Values estimated by a neural network for real and hypothetical materials.

We ran ML-r2SCAN meta-GGA on hexagonal Hf₃InAl₅ (P6̄m2) and found that its estimated Eg is 0.00 eV.

When Zr3TiGe3N9 (F-43m) is calculated with ML-r2SCAN meta-GGA, the modulus of rigidity (G) is 115 GPa.

We ran ML-r2SCAN meta-GGA on monoclinic sodium metathioantimonite (C2/c) (remark: without LO-TO splitting) and found that its highest phonon wavenumber at q = 0 (without LO–TO splitting) is 301 cm-1.

When orthorhombic Ba₂ScGa₃Ni₂Rh (Pnma) is calculated with ML-r2SCAN meta-GGA, the estimated Eg is 0.00 eV.

When WTa/ZrO₂ is calculated with ML-r2SCAN meta-GGA (remark: a learned potential made the glass; this method failed a lab check), the effective metal work function is 3.96 eV.

We ran ML-r2SCAN with hybrid band edges on amorphous Al0.8Zr0.2O0.97N0.42 on GaN (remark: a learned potential made the glass; this method failed a lab check) and found that its conduction band offset (Al₀.₈Zr₀.₂O₀.₉₇N₀.₄₂ relative to GaN) is 1.67 eV.

We ran ML-HSE06 + spin-orbit coupling on the In₀.₀₆₂₅Ga₀.₉₃₇₅As₀.₇₅P₀.₂₅/InAs₀.₃₇₅P₀.₆₂₅ interface on InP(001) (remark: this method failed a lab check) and found that its band offset VBM(In₀.₀₆₂₅Ga₀.₉₃₇₅As₀.₇₅P₀.₂₅) − VBM(InAs₀.₃₇₅P₀.₆₂₅) is 0.30 eV.

We ran ML-r2SCAN+rVV10 on a (100)-oriented tetragonal AgInSnTe₄ surface (I4̄) and found that its VBM depth below vacuum is 5.32 eV.